Rough figures, taken from calculations and perturbed at random

HfO2 [Pca21], Sr on Hf's site next to a vacancy of O
functional: approximate HSE06
acceptor level (0/-) above Ev: 3.78 eV